Estimates, from a fitted model

# ML-estimated band gap [eV]
Mn0.2P0.8O2 [No. 136], 5.42
InH9Co3I3, 2.38
Cs2P1.75Zr0.25PdSe6, 1.60
KZn3GeSb3, 0.40
PbSe0.03S0.97, 0.43
CuIn0.87Ga0.13S2, 1.56
EuPr2ZnO5, 2.66
Mg2PClO4, 7.53
AlTl4Te3, 0.75
Sr6Al2SnSe11, 2.35
EuGa1.8B0.2Se4, 2.21
KCdSnO3F, 3.81
Li2CuPS4, 2.85
AsTeBr9, 2.11
KAl5Se8 [No. 12], 3.12
CsAlTe2, 2.76